# Predictions of a model fitted to DFT for real and hypothetical materials (not first-principles results)

Sr2Zr3Sn2BiO7 (space group P21/c) by ML-r²SCAN → maximum plasma frequency 4.56 eV